Estimated by a model fitted to DFT

| formula | theory | remark | result |
|---|---|---|---|
| I4/mmm In(001) on P6/mmm La10Si8O3(10-10) | ML-predicted r2SCAN+rVV10 | - | ideal work of separation (W_sep) 1.6 J/m2 |
| Au(110) [Fm-3m]/PbSe(110) [Fm-3m] stack | ML-predicted r2SCAN+rVV10 | this method failed a lab check: work of separation | ideal work of separation (W_sep) 1.18 J/m2 |
| Rb2S3(100) [Cmc21]/HfSe3(001) [P21/m] stack | ML-predicted r2SCAN+rVV10 | - | ideal work of separation (W_sep) 0.26 J/m2 |
| Pd(001) on TiO2(001) (brookite structure) | ML-predicted r2SCAN+rVV10 | this method failed a lab check: a work of adhesion's change between two substrates | separation work 1.22 J/m2 |
| Mo3Si(111) [Pm-3n]/Ca2GeO4(101) [Pnma] stack | ML-predicted r2SCAN+rVV10 | this method failed a lab check: work of separation | ideal work of separation (W_sep) 1.63 J/m2 |
| FePd(101) [P4/mmm]/BaMg2P2(10-11) [P-3m1] stack | ML-predicted r2SCAN+rVV10 | this method failed a lab check: work of separation | ideal work of separation (W_sep) 1.32 J/m2 |
| Ag2F(10-10) [P-3m1]/LaOBr(001) [P4/nmm] stack | ML-predicted r2SCAN+rVV10 | this method failed a lab check: work of separation | ideal work of separation (W_sep) 0.62 J/m2 |
| TbZn(100) [Pm-3m]/Th(111) [Fm-3m] stack | ML-predicted r2SCAN+rVV10 | - | ideal work of separation (W_sep) 2.49 J/m2 |
| SrGa4(112) [I4/mmm]/KNdS2(10-14) [R-3m] stack | ML-predicted r2SCAN+rVV10 | this method failed a lab check: work of separation | ideal work of separation (W_sep) 0.76 J/m2 |
| TiO(20-1) [C2/m]/ThCl4(001) [I41/amd] stack | ML-predicted r2SCAN+rVV10 | this method failed a lab check: work of separation | ideal work of separation (W_sep) 0.8 J/m2 |
| Na(110)/Pd2Si(11−21) | ML-predicted r2SCAN+rVV10 | this method has passed no lab check, and failed one on pairs that react | separation work 1.47 J/m2 |
| I41md TaP(103) on Cmcm VB(010) | ML-predicted r2SCAN+rVV10 | - | ideal work of separation (W_sep) 3.93 J/m2 |